Product: Fe5S7
ML-estimated bulk modulus: 40 GPa
Product: CaCrSe2
ML-estimated bulk modulus: 52 GPa